Estimated by a model fitted to DFT

Within ML-r2SCAN+rVV10, Ru(0001) on MgAl2O4(001) (spinel structure) (remark: this method failed a lab check: a work of adhesion's change between two substrates) is found to have an interface separation energy of 1.02 J/m2.

Within ML-r2SCAN+rVV10, cubic HfB12 (111) with a cubic HfW2 (111) overlayer is found to have a work of separation per unit area of 8.33 J/m2.

cubic AlSb (110) with a tetragonal WB (001) overlayer was studied in ML-r2SCAN+rVV10 (remark: this method failed a lab check: work of separation), where its work of separation per unit area equals 1.64 J/m2.

tetragonal Bi2OS2 (001) with a cubic Ir (100) overlayer was studied in ML-r2SCAN+rVV10 (remark: this method failed a lab check: work of separation), where its work of separation per unit area equals 2.28 J/m2.

Within ML-r2SCAN+rVV10, face-centered cubic Pt (111) with an orthorhombic TiSi (210) overlayer is found to have a work of separation per unit area of 4.3 J/m2.

P6/mmm LaZn5(10-10) on P-6m2 MoP(10-10) was studied in ML-r2SCAN+rVV10, where its work of separation per unit area equals 2.74 J/m2.

Within ML-r2SCAN+rVV10, Ccce AuSn4(010) on F-43m BP(100) (remark: this method failed a lab check: work of separation) is found to have a work of separation per unit area of 1.89 J/m2.

monoclinic TiS3 (001) with a tetragonal Sr4P2O (001) overlayer was studied in ML-r2SCAN+rVV10, where its work of separation per unit area equals 0.68 J/m2.